Read every value below as a machine-learned estimate of what the stated method would give, not as a calculation or measurement. Some random noise has been added.

For the segregation energy (minimum dopant energy over interface sites minus its energy within the semiconductor) for Zn at a site normally held by Si at the junction of V3Pd (relaxed from COD 1523039) and SiGe(110) (remark: an idealized interface), the ML-estimated r2SCAN value is -1.48 eV.
In the ML-estimated r2SCAN description of an interface between EuSi2 and Ge(110) containing interstitial Ru (remark: an idealized interface), the segregation energy (energy change on moving the dopant from inside the semiconductor to its most stable interface site) is -4.06 eV.
ML-estimated r2SCAN puts the segregation energy (minimum dopant energy over interface sites minus its energy within the semiconductor) for Zn substituting for Ge at the interface of Au on Ge(111) (remark: an idealized interface) at about -0.57 eV.
With exchange and correlation described by ML-estimated r2SCAN, the interface segregation energy (referenced to the dopant inside the semiconductor, negative if the best interface site attracts it) for VIr3 (relaxed from COD 1538096) on Ge(001) with an interstitial W atom at the interface (remark: an idealized interface) is -3.08 eV.
The ML-estimated r2SCAN number for the interfacial segregation energy (energy at the preferred interface site, taking the semiconductor interior as zero) of Sn substituting for Ge sitting between the Ti film and the Ge(001) surface (remark: an idealized interface) is -0.60 eV.
The ML-estimated r2SCAN result for the dopant segregation energy of the Sc_i defect at the interface of Hf5Sn3 on Ge(001) (remark: an idealized interface) is about -3.26 eV.
Method: ML-estimated r2SCAN; property: segregation energy (best interface site versus semiconductor bulk, negative values favour pile-up); structure: substitutional Mg at the interface of Si(001) with an overlayer of VRh (remark: an idealized interface); value: -2.6 eV.
